* P4/mmm TiAl(110) on P2/c ScTaO4(010): ML-r2SCAN+rVV10 with HSE06 band edges (remark: this method failed a lab check) n-type barrier height 1.12 eV
* AgNb3O8 [Ibam, #72], tungsten-on-niobium substitution (W_Nb): ML-r2SCAN with HSE06 band edges (remark: further charges may be stable) (+1/0) level relative to the valence band maximum 2.64 eV
* Sr2UP3 [C2/m, #12]: ML-r2SCAN and r2SCAN+rVV10 ε(0) 22.6
* Ag2CdSnSe3S [Cm], Cl on Se's site: ML-HSE06 (remark: further charges may be stable) (+1/0) level relative to the valence band maximum 0.83 eV